ZnCdSe (18.75% Zn)/gallium arsenide interface, (001) orientation, at the in-plane lattice constant of InP by ML-HSE06+SOC (remark: this method failed a lab check) => barrier height for holes going from the first layer to the second layer -0.89 eV
Al0.125Ga0.875Sb/In0.1875Ga0.8125Sb on InAs(001) by ML-HSE06+SOC (remark: this method failed a lab check) => barrier height for holes going from the first layer to the second layer -0.13 eV
InAs0.3125P0.6875/MgS0.25Se0.75 on InAs(110) by ML-HSE06+SOC (remark: this method failed a lab check) => barrier height for holes going from the first layer to the second layer 1.55 eV
ZnCdSe (43.75% Zn)/AlGaAs (50% Al) interface, (001) orientation, at the in-plane lattice constant of InP by ML-HSE06+SOC (remark: this method failed a lab check) => barrier height for holes going from the first layer to the second layer -0.75 eV
In0.625Ga0.375As/In0.875Ga0.125P on InP(001) by ML-HSE06+SOC (remark: this method failed a lab check) => barrier height for holes going from the first layer to the second layer 0.43 eV
GaAs/Al0.6875Ga0.3125Sb on AlSb(001) by ML-HSE06+SOC (remark: this method failed a lab check) => barrier height for holes going from the first layer to the second layer 0.12 eV
In0.3125Al0.1875Ga0.5As/InGaP (50% In) interface, (001) orientation, at the in-plane lattice constant of GaAs by ML-HSE06+SOC (remark: this method failed a lab check) => barrier height for holes going from the first layer to the second layer 0.50 eV
Al0.3125Ga0.6875As0.9375Sb0.0625/AlAsP (75% P) interface, (001) orientation, at the in-plane lattice constant of GaAs by ML-HSE06+SOC (remark: this method failed a lab check) => barrier height for holes going from the first layer to the second layer 0.78 eV